# A fitted model's guesses for materials that may not exist

Q: What does ML-r²SCAN give for TeNbFeCo (F-43m)?
A: The predicted band gap is 0.00 eV.

Task: estimate the ML-r²SCAN result for the (011) W3O11Nb surface (P2_12_12_1).
Answer: work function φ 6.12 eV